Calculated results with some random noise added

At the approximate DFT-HSE06 level, Ti substituting for Hf adjacent to a missing Hf atom in monoclinic hafnium dioxide in P2₁/c (remark: the host may rearrange around Ti_Hf–v_Hf(-2); Ti_Hf–v_Hf(-4) may not be converged; Ti_Hf–v_Hf can rearrange into a lower defect) shows a (-2/-4) defect level above the top of the valence band of 1.67 eV.